These calculated values have been blurred a little, so none is exact

{"compound": "HfSiO4", "space_group": "I41/amd", "system": "F_O-V_O complex", "method": "approximate HSE06", "remark": "the host may rearrange around F_O(-1)", "fixed-charge binding energy for F_O(-1) + v_O(0) → F_O–v_O(-1) [eV]": 0.55}
{"compound": "CuAu-I ordered InGaAs2", "space_group": "P-4m2", "system": "Si_In-V_As complex, an ordered alloy", "method": "approximate HSE06", "binding energy (attraction positive) for Si_In(+1) + v_As(+1) → Si_In–v_As(+2) [eV]": -0.42}
{"compound": "wurtzite ZnO", "space_group": "P63mc", "system": "nearest-neighbour configuration of the S-on-O substitution and substitutional In on the Zn site", "method": "approximate HSE06", "binding energy, neutral complex from neutral partners [eV]": -0.2}
{"compound": "hexagonal La2O3", "system": "nearest-neighbor pair of germanium at a lanthanum site and fluorine on the oxygen site", "method": "approximate HSE06", "pair binding energy (F_O(+1) + Ge_La(-1) → F_O–Ge_La(0)) [eV]": 0.37}
{"compound": "α-quartz GeO2", "space_group": "P3121", "system": "Y-on-Ge substitution in the first coordination shell of an empty O lattice site", "method": "approximate HSE06", "remark": "Y_Ge can rearrange into a lower defect", "binding energy with the Fermi level at mid-gap [eV]": 2.4}
{"compound": "α-quartz SiO2", "system": "one Ge atom in place of a host Si atom immediately neighbouring an extra K atom between lattice sites", "method": "approximate HSE06", "binding energy (positive if they attract) (between neutral defects) [eV]": 1.76}
{"compound": "3C-SiC", "system": "O on C's site next to P on Si's site", "method": "approximate HSE06", "fixed-charge binding energy (q = +1) [eV]": 1.3}
{"compound": "c-Si", "system": "interstitial Cl directly beside the Sb-on-Si substitution", "method": "approximate HSE06", "binding energy for Sb_Si(+1) + Cl_i(0) + e⁻ → Sb_Si–Cl_i(0) [eV]": 0.51}
{"compound": "fluorite CaF2", "system": "complex of substitutional Y on the Ca sublattice and Y in place of one Ca atom", "method": "approximate HSE06", "binding energy of the pair in charge state +2 [eV]": -0.74}
{"compound": "zinc-blende InP", "space_group": "F-43m", "system": "N substituting for P with one O atom in place of a host P atom as its nearest neighbour", "method": "approximate HSE06", "defect-pair binding energy for N_P(0) + O_P(+1) → N_P–O_P(+1) [eV]": -0.01}
{"compound": "molybdenite (MoS2)", "space_group": "P63/mmc", "system": "complex of substitutional Cl on the S sublattice and Re in place of one Mo atom", "method": "approximate HSE06", "remark": "the donor level of Re_Mo is probably too deep", "charge-conserving binding energy for Cl_S(0) + Re_Mo(+1) → Cl_S–Re_Mo(+1) [eV]": 0.22}
{"compound": "c-BAs", "system": "complex of Si substituting for B and an empty B lattice site at nearest-neighbour separation", "method": "approximate HSE06", "fixed-charge binding energy (q = 0) [eV]": 0.66}